Properties predicted by machine learning for known or invented materials (not first-principles results):

amorphous Si0.8Sc0.2O1.16P0.5 on GaAs; ML-r2SCAN with hybrid band edges (remark: a learned potential made the glass; this method failed a lab check); conduction band offset (Si<sub>0.8</sub>Sc<sub>0.2</sub>O<sub>1.16</sub>P<sub>0.5</sub> relative to GaAs) 2.72 eV
GaAs/amorphous Lu<sub>2</sub>S<sub>3</sub> interface; ML-r2SCAN with hybrid band edges (remark: a learned potential made the glass; this method failed a lab check); conduction band offset (Lu<sub>2</sub>S<sub>3</sub> relative to GaAs) 1.23 eV
Si/amorphous Al<sub>0.9</sub>Ga<sub>0.1</sub>O<sub>1.5</sub> interface; ML-r2SCAN with hybrid band edges (remark: a learned potential made the glass; this method failed a lab check); conduction band offset (Al<sub>0.9</sub>Ga<sub>0.1</sub>O<sub>1.5</sub> relative to Si) 1.23 eV
amorphous Nd0.7Dy0.3O1.5 on 4H-SiC; ML-r2SCAN with hybrid band edges (remark: a learned potential made the glass; this method failed a lab check; 4f levels left out); conduction band offset (Nd<sub>0.7</sub>Dy<sub>0.3</sub>O<sub>1.5</sub> relative to 4H-SiC) -0.26 eV
amorphous Sc0.6Zr0.4O1.7 on Si; ML-r2SCAN with hybrid band edges (remark: a learned potential made the glass; this method failed a lab check); conduction band offset (Sc<sub>0.6</sub>Zr<sub>0.4</sub>O<sub>1.7</sub> relative to Si) 1.36 eV
amorphous In0.9Ta0.1O1.37N0.15 on GaN; ML-r2SCAN with hybrid band edges (remark: a learned potential made the glass; this method failed a lab check); conduction band offset (In<sub>0.9</sub>Ta<sub>0.1</sub>O<sub>1.37</sub>N<sub>0.15</sub> relative to GaN) -1.30 eV
4H-SiC/amorphous Ga<sub>0.6</sub>Y<sub>0.4</sub>O<sub>1.5</sub> interface; ML-r2SCAN with hybrid band edges (remark: a learned potential made the glass; this method failed a lab check); conduction band offset (Ga<sub>0.6</sub>Y<sub>0.4</sub>O<sub>1.5</sub> relative to 4H-SiC) -0.41 eV
Ge/amorphous Ta<sub>0.6</sub>Sc<sub>0.4</sub>O<sub>2.1</sub> interface; ML-r2SCAN with hybrid band edges (remark: a learned potential made the glass; this method failed a lab check); conduction band offset (Ta<sub>0.6</sub>Sc<sub>0.4</sub>O<sub>2.1</sub> relative to Ge) 2.07 eV
Si/amorphous Hf<sub>0.6</sub>Nb<sub>0.4</sub>O<sub>1.34</sub>N<sub>0.57</sub> interface; ML-r2SCAN with hybrid band edges (remark: a learned potential made the glass; this method failed a lab check); conduction band offset (Hf<sub>0.6</sub>Nb<sub>0.4</sub>O<sub>1.34</sub>N<sub>0.57</sub> relative to Si) 0.14 eV
monolayer MoTe<sub>2</sub>/amorphous Mg<sub>2</sub>Nb<sub>2</sub>O<sub>7</sub> interface; ML-r2SCAN with hybrid band edges (remark: a learned potential made the glass; this method failed a lab check); conduction band offset (Mg<sub>2</sub>Nb<sub>2</sub>O<sub>7</sub> relative to MoTe<sub>2</sub>) 0.99 eV
GaN/amorphous Ba<sub>2</sub>In<sub>2</sub>O<sub>5</sub> interface; ML-r2SCAN with hybrid band edges (remark: a learned potential made the glass; this method failed a lab check); conduction band offset (Ba<sub>2</sub>In<sub>2</sub>O<sub>5</sub> relative to GaN) -0.13 eV
GaN/amorphous LuO<sub>1.29</sub>Sm<sub>0.14</sub> interface; ML-r2SCAN with hybrid band edges (remark: a learned potential made the glass; this method failed a lab check; 4f levels left out); conduction band offset (Lu<sub>1</sub>O<sub>1.29</sub>Sm<sub>0.14</sub> relative to GaN) 1.06 eV
GaN/amorphous Ge<sub>0.6</sub>Ga<sub>0.4</sub>O<sub>1.8</sub> interface; ML-r2SCAN with hybrid band edges (remark: a learned potential made the glass; this method failed a lab check); conduction band offset (Ge<sub>0.6</sub>Ga<sub>0.4</sub>O<sub>1.8</sub> relative to GaN) 0.82 eV
GaN/amorphous Be<sub>0.6</sub>Nb<sub>0.4</sub>O<sub>1.16</sub>N<sub>0.29</sub> interface; ML-r2SCAN with hybrid band edges (remark: a learned potential made the glass; this method failed a lab check); conduction band offset (Be<sub>0.6</sub>Nb<sub>0.4</sub>O<sub>1.16</sub>N<sub>0.29</sub> relative to GaN) 0.72 eV
GaN/amorphous Be<sub>0.6</sub>Ga<sub>0.4</sub>O<sub>2.1</sub> interface; ML-r2SCAN with hybrid band edges (remark: a learned potential made the glass; this method failed a lab check); conduction band offset (Be<sub>0.6</sub>Ga<sub>0.4</sub>O<sub>2.1</sub> relative to GaN) 2.13 eV
Si/amorphous Ge<sub>2</sub>Nb<sub>2</sub>O<sub>9</sub> interface; ML-r2SCAN with hybrid band edges (remark: a learned potential made the glass; this method failed a lab check); conduction band offset (Ge<sub>2</sub>Nb<sub>2</sub>O<sub>9</sub> relative to Si) 0.65 eV